Surrogate-model predictions

formula, theory, remark, result
D0a TaNi3 (001)/tetragonal SrAu2O4 (110) junction, estimated r2SCAN+rVV10, this method failed a lab check: work of separation, work per unit area to separate the interface into two free surfaces 3.8 J m⁻²
monoclinic Ni3Sn4 (100)/tetragonal BaTiO3 (100) junction, estimated r2SCAN+rVV10, this method failed a lab check: work of separation, work per unit area to separate the interface into two free surfaces 1.5 J m⁻²
Pm-3m SmRh(111) on Fm-3m Be2C(111), estimated r2SCAN+rVV10, this method failed a lab check: work of separation, work per unit area to separate the interface into two free surfaces 2.2 J m⁻²
I-4 Ni3P(100) on I4/mmm MoSi2(001), estimated r2SCAN+rVV10, -, work per unit area to separate the interface into two free surfaces 3.6 J m⁻²
hexagonal Ti (10-10)/orthorhombic Sn2S3 (001) junction, estimated r2SCAN+rVV10, this method failed a lab check: work of separation, work per unit area to separate the interface into two free surfaces 4.1 J m⁻²
hexagonal SrAg5 (10-10)/orthorhombic PbO (100) junction, estimated r2SCAN+rVV10, this method failed a lab check: work of separation, work per unit area to separate the interface into two free surfaces 0.7 J m⁻²
Ta(110) on Nb2C(01−12) (anti-CdI2 structure), estimated r2SCAN+rVV10, "this method has passed no lab check, and failed one on pairs that react", reversible work per unit area to separate the interface into two free surfaces 4 J m⁻²
α-Ga (001)/monoclinic In2Ge2O7 (010) junction, estimated r2SCAN+rVV10, this method failed a lab check: work of separation, work per unit area to separate the interface into two free surfaces 1.5 J m⁻²